Estimates for ideal, clean interfaces

Within ML-predicted r2SCAN+rVV10, the I4/mcm Nb5Si3(110)/Fm-3m Pd(100) interface is found to have a work of separation of 4.6 J/m². Within ML-predicted r2SCAN+rVV10, the P6/mmm AlB2(10-12)/Imma Zn2SnO4(100) [spinel (110)] interface (remark: this method failed a lab check: work of separation) is found to have a work of separation of 2.2 J/m². Within ML-predicted r2SCAN+rVV10, K(110) on CaMoO4(112) (scheelite structure) (remark: this method failed a lab check: a work of adhesion's change between two substrates) is found to have a work of separation of 0.7 J/m². the P-3m1 Ag2F(10-10)/I-42d AgAlS2(101) interface was studied in ML-predicted r2SCAN+rVV10 (remark: this method failed a lab check: work of separation), where its work of separation equals 1.3 J/m². Within ML-predicted r2SCAN+rVV10, the P4/mbm Nb3Si2(111)/I-42d AgAlTe2(110) interface (remark: this method failed a lab check: work of separation) is found to have a work of separation of 2.1 J/m². the P-3m1 HfTe2(0001)/R-3m NaYS2(10-11) interface was studied in ML-predicted r2SCAN+rVV10 (remark: this method failed a lab check: work of separation), where its work of separation equals 0.3 J/m². Within ML-predicted r2SCAN+rVV10, the P21/c Sr2B2O5(001)/P21/c LaTaO4(100) interface is found to have a work of separation of 1.9 J/m². Within ML-predicted r2SCAN+rVV10, the Pm-3m YMg(100)/Pnma Co2Si(001) interface is found to have a work of separation of 3.8 J/m². the R-3 CaSnO3(10-14)/Pm-3m TlBr(110) interface was studied in ML-predicted r2SCAN+rVV10, where its work of separation equals 0.8 J/m². the Pnma LaCrO3(110)/Fm-3m LiBr(100) interface was studied in ML-predicted r2SCAN+rVV10, where its work of separation equals 0.5 J/m². R-3c GaF3(10-14) on Fm-3m Li2S(110) was studied in ML-predicted r2SCAN+rVV10, where its work of separation equals 1.3 J/m². C2/m Nb6C5(110) on P21/m TaSe3(10-1) was studied in ML-predicted r2SCAN+rVV10, where its work of separation equals 1.8 J/m². the I4/m Ti4O5(101)/Fm-3m ScSe(100) interface was studied in ML-predicted r2SCAN+rVV10, where its work of separation equals 1.8 J/m². Within ML-predicted r2SCAN+rVV10, the P42/mnm RuO2(110)/P4/nmm NdSF(001) interface (remark: this method failed a lab check: work of separation) is found to have a work of separation of 1.2 J/m². Within ML-predicted r2SCAN+rVV10, the Pm-3n Nb3Au(100)/P6/mmm HfB2(11-20) interface is found to have a work of separation of 5 J/m². Al(001) on Li2CO3(001) (zabuyelite structure) was studied in ML-predicted r2SCAN+rVV10 (remark: this method failed a lab check: a work of adhesion's change between two substrates), where its work of separation equals 0.3 J/m².